Estimates for ideal, clean interfaces

Pd16S7 (110) [I-43m] deposited on BaCeO3 (001) [Pnma] by surrogate r²SCAN+rVV10 (remark: this method failed a lab check: work of separation) → interface separation energy 1.3 J/m2
Al2O3 (0001) [R-3c] deposited on CsCl (110) [Pm-3m] by surrogate r²SCAN+rVV10 → interface separation energy 1.1 J/m2
Na (110) [Im-3m] deposited on RbSmSe2 (10-14) [R-3m] by surrogate r²SCAN+rVV10 (remark: this method failed a lab check: work of separation) → interface separation energy 0.5 J/m2
CoAl (110)/calcite-type MgCO3 (10−14) interface by surrogate r²SCAN+rVV10 (remark: this method failed a lab check: a work of adhesion's change between two substrates) → work of interfacial separation per unit area 0.5 J/m2